GaP/Hg0.3125Zn0.6875S on GaAs(110) / ML-HSE06 with spin–orbit coupling (remark: this method failed a lab check) / conduction band offset (Hg₀.₃₁₂₅Zn₀.₆₈₇₅S relative to GaP) -0.65 eV
In0.8125Ga0.1875As/In0.5Al0.5As0.9375Sb0.0625 on InP(001) / ML-HSE06 with spin–orbit coupling (remark: this method failed a lab check) / conduction band offset (In₀.₅Al₀.₅As₀.₉₃₇₅Sb₀.₀₆₂₅ relative to In₀.₈₁₂₅Ga₀.₁₈₇₅As) 0.62 eV